# Neural-network predictions for real and hypothetical materials (not calculations)

R-3m Sb(0001) on F-43m GaAs(110)
functional: ML-r2SCAN+rVV10
shortest distance across: 2.9 Å

Fm-3m Co2FeAl(100) on Pnma Sb2S3(100)
functional: ML-r2SCAN+rVV10
shortest distance across: 2.2 Å

film of Nb3Si2(100) on MoSe2(0001)
functional: ML-r2SCAN+rVV10
shortest distance across: 2.6 Å

F-43m ZnS(100) on Im-3m W(110), fit 2
functional: ML-r2SCAN+rVV10
shortest distance across: 2.4 Å

film of TaP(103) on Cu(100), coincidence cell 4
functional: ML-r2SCAN+rVV10
shortest distance across: 2.2 Å

film of Mg2Ge(111) on SrMg2N2(0001)
functional: ML-r2SCAN+rVV10
shortest distance across: 2.1 Å

film of HfSiS(001) on V2MoO8(010)
functional: ML-r2SCAN+rVV10
shortest distance across: 2.2 Å

F-43m ZnSe(110) on I4/mmm Nd2O2Te(103)
functional: ML-r2SCAN+rVV10
shortest distance across: 2.0 Å